compound; symmetry; case; method; heat-capacity-weighted anharmonic linewidth (% of frequency)
AsCrMgO5; P2_12_12_1, orthorhombic; temperature: 300 K; ML-r2SCAN meta-GGA; 2.56